Machine-learning estimates, not calculations

crystal, space group, system, theory, result
YOF, R-3m, "La_Y-V_Y pair [-3], rhombohedral", ML-estimated HSE06, rate-limiting migration barrier 3.08 eV
SiC, -, "+1 state of diffusing Mn interstitials, 4H", surrogate r2SCAN, migration barrier 3.32 eV